- InNb2Mg2Sr3N7 in #2: ML-HSEsol predicted smallest direct gap 2.45 eV
- TlBO3 in #148: ML-r2SCAN+rVV10 predicted smallest direct gap 1.64 eV
- NpCa2N3 in #12: ML-HSE06 hybrid DFT predicted smallest direct gap 1.80 eV
- Nd3AuO6 in P1: ML-HSE06 hybrid DFT (remark: 4f levels left out) predicted smallest direct gap 3.56 eV